Output of a DFT surrogate for possibly hypothetical materials

When the rhombohedral Ti4AcLa3O14 (02-21) surface [#166] is calculated with ML-r2SCAN+U, the surface energy is 1.2 J/m².
When the hexagonal AlRhTh (0001) surface [#189] is calculated with ML-DFT-r2SCAN, the surface energy is 1.6 J/m².
When the hexagonal Cu6La2P3 (10-10) surface [#189] is calculated with ML-DFT-r2SCAN, the surface energy is 1.1 J/m².
We ran ML-DFT-r2SCAN on the monoclinic Mo2SnO5 (11-2) surface [#14] and found that its surface energy is 0.9 J/m².